Predictions of a model fitted to DFT (not first-principles results)

Zr₂TiIr₆Pt₁₂Rh₁₈ (space group P4/mmm, no. 123) by ML-DFT-r2SCAN => interband ε2 (2 eV) 29.6
Mg₅Ru₆Ge (space group Immm, no. 71) by ML-DFT-r2SCAN => interband ε2 (2 eV) 8.2
MgCu₂PdAs₂ (space group P3̄m1, no. 164) by ML-DFT-r2SCAN => interband ε2 (2 eV) 11.0
SrIn3Au (space group P21/m) by ML-DFT-r2SCAN => interband ε2 (2 eV) 22.6
Y2Ni3CuGa4 (space group P-4m2) by ML-DFT-r2SCAN => interband ε2 (2 eV) 11.4
Pt₈P (space group I4/mmm, no. 139) by ML-DFT-r2SCAN => interband ε2 (2 eV) 26.0
SrIrAlN (space group P6̄2m, no. 189) by ML-DFT-r2SCAN => interband ε2 (2 eV) 7.2
Cu₆NiSi (space group P6̄m2, no. 187) by ML-DFT-r2SCAN => interband ε2 (2 eV) 15.9